crystal  symmetry  system  theory  ΔE_f [eV]
IrZnSb2  Cmcm, no. 63  neutral missing zinc atom (VZn), zinc chemical potential at its upper limit  ML-DFT-r2SCAN  0.49
Na3PO4  P-43n, no. 218  neutral missing sodium atom (VNa), sodium chemical potential at its upper limit  ML-DFT-r2SCAN  4.31